Wherever a method is named below, the value is a machine-learned estimate of what it would give, not a calculation or measurement. Some random noise has been added.

The table lists the surrogate r2SCAN segregation energy (minimum dopant energy over interface sites minus its energy within the semiconductor) for one N atom in place of a host Si atom at the plane of contact between Ag3Sb and Si(111) (remark: an idealized interface) as about -1.6 eV.
The surrogate r2SCAN prediction for the interface segregation energy of Se on a host lattice site at the boundary between Si(111) and a film of Hf5Si3 (remark: an idealized interface) is about -2.16 eV.
Surrogate r2SCAN predicts the interface segregation energy for interstitial Hf in the interfacial region of amorphous Al0.6Ti0.4O1.7/Si(001) (remark: an idealized interface; a learned potential made the glass) to be -2.76 eV.
According to surrogate r2SCAN, the bulk-to-interface transfer energy (dopant energy at the best interface site minus that in the semiconductor) for interstitial Ru located at the Ge(001)/WSi2 (MoSi2 type) boundary (remark: an idealized interface) equals -2.92 eV.
The predicted interface segregation energy (referenced to the dopant inside the semiconductor, negative if the best interface site attracts it) for interstitial Ti at the Si(110) face beneath a layer of PtSn (remark: an idealized interface), using surrogate r2SCAN, is -1.95 eV.
With the surrogate r2SCAN functional, the segregation energy per dopant atom for one Fe atom in an interstitial position at an interface site in the Cr3Si (A15)/SiGe(110) stack (remark: an idealized interface) works out to -3.2 eV.
The surrogate r2SCAN number for the dopant segregation energy (best interface site relative to the semiconductor interior, negative if the interface is preferred) of one Al atom in place of a host Si atom at the interface of Si(111) with an overlayer of TiGe2 (C54) (remark: an idealized interface) is -1.38 eV.
For the PdCu3 (relaxed from COD 5910109)/Si(110) heterointerface hosting an interstitial Co atom (remark: an idealized interface), the surrogate r2SCAN bulk-to-interface segregation energy is -1.91 eV.
The value we adopt for the surrogate r2SCAN segregation energy (dopant energy at the best interface site minus that inside the semiconductor) of the Ag_i defect at the junction of amorphous Nb2O5 and Si(001) (remark: an idealized interface; a learned potential made the glass) is -1.9 eV.
The interface segregation energy (lowest-energy interface site minus semiconductor bulk site) that surrogate r2SCAN assigns to W at an interstitial site located at the Si(001)/Sn (white tin) boundary (remark: an idealized interface) is about -0.55 eV.
Surrogate r2SCAN | the YGa6/SiGe(001) heterointerface hosting the P-on-Si substitution (remark: an idealized interface) | segregation energy (negative when the best interface site is more stable than a site inside the semiconductor) | -0.8 eV
Estimated interfacial segregation energy for substitutional In at the plane of contact between NbRh3 (relaxed from COD 1539040) and SiGe(001) (remark: an idealized interface) (surrogate r2SCAN): -0.7 eV.
System: an interface between MoSi2 and Ge(111) containing substitutional B on the Ge site (remark: an idealized interface); functional: surrogate r2SCAN; dopant segregation energy (best interface site relative to the semiconductor interior, negative if the interface is preferred): 0.1 eV.
The entry for N on the Ge sublattice at the buried interface of amorphous Lu0.8Nb0.2O1.7-covered Ge(001) (remark: an idealized interface; a learned potential made the glass) records the surrogate r2SCAN best-site segregation energy (interface minus semiconductor interior) as -0.3 eV.
Note that the surrogate r2SCAN segregation energy for substitutional P at the interface of amorphous Al2O3 on Si(001) (remark: an idealized interface; a learned potential made the glass) is about -0.8 eV.
